Machine-learning estimates, not calculations

Calculations on Fm-3m Co2FeGa(100) on Fm-3m NbC(100) with estimated r²SCAN+rVV10 yield a work of separation of 3 J/m². With estimated r²SCAN+rVV10, we obtain for Cmmm Ta5B6(010) on Pmc21 AlGaN2(010) [wurtzite (10-10)] (remark: this method failed a lab check: work of separation) a work of separation of 3 J/m².